Predictions of a model fitted to DFT for known or invented materials (not first-principles results)

[ML-DFT (r2SCAN)] silver indium selenide (AgInSe2) [P-1]: C13 = 25 GPa
[ML-DFT (r2SCAN)] Ni2CoAl [I4/mmm]: C13 = 162 GPa
[ML-DFT (r2SCAN)] La2AlInAs2N2 [Pmc21]: C13 = 52 GPa
[ML-DFT (r2SCAN)] Sc3Ru3AsP2 [P-62m]: C13 = 119 GPa
[ML-DFT (r2SCAN)] LaSr5V2 [Immm]: C13 = 11 GPa
[ML-r²SCAN+rVV10] BaSrZnAl [R3m]: C13 = 6 GPa
[ML-r²SCAN+rVV10] Ba2CaAs2 [P21/c]: C13 = 24 GPa
[ML-r²SCAN+rVV10] AuN2As [P-1]: C13 = 9 GPa
[ML-r²SCAN+U] BaReF6 [R-3]: C13 = 27 GPa
[ML-DFT (r2SCAN)] ErCoSn [Pnma]: C13 = 50 GPa
[ML-DFT (r2SCAN)] La2Ca3Zn2 [R3m]: C13 = 15 GPa
[ML-DFT (r2SCAN)] CrRuGe [P63/mmc]: C13 = 101 GPa
[ML-DFT (r2SCAN)] Hg4CoGe2S7 [C2]: C13 = 29 GPa
[ML-DFT (r2SCAN)] Ba2SrPb3S3N3Cl3 [C2/c]: C13 = 24 GPa
[ML-DFT (r2SCAN)] Ca3Cu4In2 [C2/m]: C13 = 34 GPa
[ML-DFT (r2SCAN)] VDyC2 [R-3m]: C13 = 115 GPa
[ML-DFT (r2SCAN)] EuGeF6 [R-3m]: C13 = 38 GPa
[ML-DFT (r2SCAN)] Hf2LaNi4As4 [Pm]: C13 = 88 GPa
[ML-DFT (r2SCAN)] Ba2IrSbN [P4/mmm]: C13 = 25 GPa
[ML-DFT (r2SCAN)] LaRhGa2 [Cmcm]: C13 = 85 GPa
[ML-DFT (r2SCAN)] Nb4CoP [P4/mcc]: C13 = 136 GPa
[ML-DFT (r2SCAN)] Sr4Rh3Zn [Pmm2]: C13 = 28 GPa
[ML-r²SCAN+rVV10] Te9H9FN2O2 [P-1]: C13 = 10 GPa
[ML-DFT (r2SCAN)] La2MnNiSi4 [Amm2]: C13 = 61 GPa